ML-r²SCAN gives Cr₅TiGe (No. 123) an elastic constant (C12) of 36 GPa. ML-r²SCAN gives GaCo₂Fe₂Y (No. 35) an elastic constant (C12) of 83 GPa. ML-r2SCAN+U+rVV10 gives Mo₂TlO₂I₇ (No. 2) an elastic constant (C12) of 9 GPa. ML-r2SCAN+rVV10 predicts that RhSr₂P (No. 160) has an elastic constant (C12) of 42 GPa. ML-r2SCAN+rVV10 gives FrY2Hg5Se2Cl13 (P-1) an elastic constant (C12) of 15 GPa. ML-r²SCAN gives HgAuMn (No. 38) an elastic constant (C12) of 85 GPa. ML-r²SCAN gives Ga4Nb14O23 (Immm) an elastic constant (C12) of 95 GPa. ML-r²SCAN predicts that NbRuPtRh4Au (R3) has an elastic constant (C12) of 194 GPa. ML-r2SCAN+rVV10 gives Pb₁₂H₁₀MnN₂O₆ (No. 15) an elastic constant (C12) of 17 GPa. ML-r2SCAN+rVV10 predicts that Cu3GaSe4 (I-42m) has an elastic constant (C12) of 69 GPa. ML-r²SCAN predicts that CaMgPdSn2 (I-4m2) has an elastic constant (C12) of 37 GPa. ML-r²SCAN predicts that HfAl3SbC2S2 (P63/mmc) has an elastic constant (C12) of 67 GPa. ML-r²SCAN gives Cu₃Pt₅ (No. 123) an elastic constant (C12) of 149 GPa. ML-r²SCAN gives Al₂InTi₃ (No. 164) an elastic constant (C12) of 77 GPa. ML-r²SCAN predicts that Ag2PS4 (I-42m) has an elastic constant (C12) of 29 GPa. ML-r²SCAN gives Ir₆Ru₂V (No. 12) an elastic constant (C12) of 229 GPa.